## Ag3GdZr (#63)
ML-r2SCAN results
ΔH_f: -0.13 eV/atom

## WN (10-12) [P-6m2]/Ga2AsP (100) [P-4m2] [zincblende (110)]
ML-r2SCAN+rVV10 with HSE06 band edges results
remark: this method failed a lab check
Schottky barrier height for electrons: 1.01 eV